Surrogate-model predictions

Q: What does estimated HSE give for a Be interstitial defect complexed with Hf-site Ca (Be_i–Ca_Hf) in ferroelectric orthorhombic hafnium dioxide (remark: shallow levels aren't counted)?
A: The transition level ε(-2/-4) measured down from the CBM is 0.31 eV.

Q: What does ML-estimated HSE give for Na on C's site next to interstitial O in 4H-SiC [P63mc]?
A: The E_bind (energy cost of separating the pair) for (Na_C-O_i) (q = -1) formed from Na_C (q = -1) + O_i (q = 0) is 1.95 eV.